Approximate values from a learned model for known or invented materials (not first-principles results):

| crystal | space group | system | functional | remark | result |
|---|---|---|---|---|---|
| Ti-Ta-Ni metallic glass (42 at.% Ta and 12 at.% Ni, balance Ti) | - | - | ML-r2SCAN meta-GGA | a learned potential made the glass | formation energy per atom 0.06 eV atom⁻¹ |
| zinc | No. 225 | dilute V solute | ML-r2SCAN meta-GGA | - | enthalpy of solution from the pure element 0.21 eV |
| BaBi₂Se₄ | No. 63 | - | ML-r2SCAN+rVV10 | - | G 21.7 GPa |
| radium telluride | No. 181 | Inᵢ center | an ML model of the study of a defect (r2SCAN+rVV10, against HSE06's band edges) | further charges may be stable | defect formation energy at mid-gap under the most favorable growth conditions 1.59 eV |
| amorphous Ga76La19Al5 oxide | - | - | ML-r2SCAN meta-GGA | a learned potential made the glass | predicted energy gap including band tails 3.48 eV |
| RhZr5ZnSb | Immm | - | ML-r2SCAN meta-GGA | - | predicted Eg 0.00 eV |
| NdRhO₃(100)/BiFeO₃(11-20) junction | - | - | ML-r2SCAN+rVV10 | this method failed a lab check | ideal work of separation 3.13 J/m^2 |
| W(111)–monolayer MoS₂ interface | - | - | ML-r2SCAN+rVV10 with HSE06 band edges | this method failed a lab check | n-type SBH 0.72 eV |
| NbN(100)–monolayer GeSe interface | - | - | ML-r2SCAN+rVV10 | - | work per unit area to rigidly separate the interface 1.57 J/m^2 |
| CsTbZnSe3 | Cmcm | Pt on Zn's site | ML-r2SCAN+rVV10 with HSE06 band edges | further charges may be stable; 4f levels left out | (+1/0) defect level above the top of the valence band 0.59 eV |
| CaAlNi | C2/m | - | ML-r2SCAN meta-GGA | - | predicted Eg 0.00 eV |
| Tl₃BeF₅ | No. 140 | - | ML-DFT (PBEsol) | - | K0 31.7 GPa |
| amorphous zinc indium tin hafnium oxide (Zn₀.₄₉In₀.₂₅Sn₀.₁₇Hf₀.₀₉O₁.₃₈₅) | - | - | ML-r2SCAN meta-GGA | a learned potential made the glass | low-frequency dielectric constant 15.5 |
| NbSbO4 | Pnna | Sb migration by the vacancy mechanism, charge: 3, path: the easiest | ML-r2SCAN on a learned potential's paths | - | migration energy ΔEm 1.66 eV |
| β-(AlₓGa₁₋ₓ)₂O₃ (x = 0.375)/β-AlGaO₃ heterojunction grown on β-Lu₂O₃(001) | - | - | an ML model of a dielectric-dependent hybrid + SOC | this method failed a lab check | VBO (β-Al₀.₇₅Ga₁.₂₅O₃ − β-AlGaO₃) 0.08 eV |
| Ni-Fe-B metallic glass (33 at.% Fe and 15 at.% B, balance Ni, mass density 2.629 g cm⁻³) | - | - | ML-r2SCAN+rVV10 | a learned potential made the glass | formation energy per atom 0.20 eV atom⁻¹ |
| a-W-Ge-Te-Se (32 at.% Ge, 19 at.% Te and 14 at.% Se, balance W) | - | - | ML-r2SCAN with HSE06's shift | a learned potential made the glass; this method failed a lab check | predicted Tauc gap 1.56 eV |
| Na₄Cu₂S₃ | No. 88 | S_{Cu} center | ML-r2SCAN with HSE06 band edges | further charges may be stable | (0/-1) defect level above the top of the valence band 1.10 eV |
| Cs4Ag2VPS8 | Pmm2 | - | ML-r2SCAN+rVV10 | without LO-TO splitting | highest phonon wavenumber at q = 0 (without LO–TO splitting) 592 cm^-1 |
| Hf₂IrRu | No. 225 | - | ML-r2SCAN meta-GGA | - | K0 220 GPa |
| AlTcO₄(1 1 0) | No. 109 | - | ML-r2SCAN meta-GGA | - | E_vac − EF 6.29 eV |
| ScTa₃Mo₉N₁₀ | No. 156 | - | ML-r2SCAN meta-GGA | - | predicted Eg 0.00 eV |
| WAlSi | No. 153 | - | ML-r2SCAN meta-GGA | - | formation energy per atom -0.25 eV atom⁻¹ |
| AlP₁₋ₓSbₓ (x = 0.125)/Si₁₋ₓGeₓ (x = 0.3125) heterojunction grown on Ge(110) | - | - | ML-HSE06 + SOC | this method failed a lab check | CBO (Si₀.₆₈₇₅Ge₀.₃₁₂₅ − AlP₀.₈₇₅Sb₀.₁₂₅) -0.03 eV |
| SrCa₆V₄O₁₇ | No. 166 | - | ML-r2SCAN meta-GGA | - | ε∞ 3.58 |
| NbZn₃Se₅ | No. 182 | - | ML-r2SCAN+rVV10 | - | formation energy per atom -0.70 eV atom⁻¹ |
| BiGeS₄ | No. 2 | - | ML-r2SCAN and r2SCAN+rVV10 | - | static εr 17.6 |
| Cs₂Ti₃Sb₂S₁₃ | No. 63 | O_{S} center | ML-r2SCAN+rVV10 with HSE06 band edges | further charges may be stable | (0/-1) defect level above the top of the valence band 1.43 eV |
| Li₂Se(110)/BaO₂(001) junction | - | - | ML-r2SCAN+rVV10 | this method failed a lab check | ideal work of separation 0.48 J/m^2 |
| BaTlNiO4 | I4mm | - | ML-r2SCAN+U | - | predicted Eg 0.00 eV |
| a-Zr-Mo-N-Ni (38 at.% Mo, 9 at.% N and 2 at.% Ni, balance Zr) | - | - | ML-r2SCAN meta-GGA | a learned potential made the glass | density ρ 7.68 g/cc |
| SrAl₂Cr₈SO₁₉(10-11) | No. 148 | - | ML-RPBE | - | RPBE adsorption energy of CO -0.95 eV |